Calculated results with some random noise added

{"compound": "baddeleyite-type HfO2", "system": "Sr_Hf-W_Hf complex", "method": "approximate HSE06", "-1/-2 thermodynamic level below the CBM [eV]": 1.95}
{"compound": "hexagonal La2O3", "system": "F substituting for O beside Al substituting for La", "method": "approximate HSE06", "remark": "a level of Al_La–F_O(-1) may be missing", "0/-1 level below the conduction band minimum [eV]": -0.27}